Machine-learning estimates, not calculations

- alpha-quartz SiO2 (space group P3221), C on O's site next to Fe on Si's site: ML-estimated hybrid DFT (HSE06) binding energy of the complex for C_O[0] + Fe_Si[−] → (C_O–Fe_Si)[−] (energy released on pairing) 0.45 eV
- corundum (aluminium oxide), manganese–manganese defect pair (Mn_Al–Mn_i): ML-predicted hybrid DFT (HSE06) (remark: shallow levels aren't counted) (2+/+) level relative to the valence band maximum 2.61 eV
- hexagonal gallium(III) nitride, vacancy–beryllium defect pair (V_N–Be_i): ML-predicted hybrid DFT (HSE06) binding energy of the complex for EF at midgap (energy released on pairing) -0.4 eV
- zinc-blende indium(III) phosphide, gallium–phosphorus defect pair (Ga_P–P_i): ML-hybrid DFT (HSE06) binding energy of the complex for Ga_P[−] + P_i[+] → (Ga_P–P_i)[0] (energy released on pairing) 1.53 eV
- 4H-carborundum, migration of the vanadium interstitial, q=-1: ML-hybrid DFT (HSE06) migration barrier 2.86 eV
- m-hafnium dioxide, vacancy–oxygen defect pair (V_Hf–O_i): estimated hybrid DFT (HSE06) (remark: shallow levels aren't counted) (2−/4−) level relative to the valence band maximum 2.47 eV
- ordered Hf0.5Zr0.5O2 (space group Pc), indium–magnesium defect pair (In_Hf–Mg_Zr), ordered arrangement of the alloy atoms: estimated hybrid DFT (HSE06) binding energy of the complex for In_Hf[−] + Mg_Zr[2−] → (In_Hf–Mg_Zr)[3−] (energy released on pairing) -0.22 eV
- wurtzite aluminium nitride, arsenic–vacancy defect pair (As_N–V_N): ML-hybrid DFT (HSE06) binding energy of the complex for As_N[+] + V_N[+] → (As_N–V_N)[2+] (energy released on pairing) 0.45 eV